Estimates for ideal, clean interfaces

P63/mmc Mg(10-11) on P63/mmc Ta2GaC(0001) was studied in ML-predicted r²SCAN+rVV10, where its work of separation equals 2.9 J/m².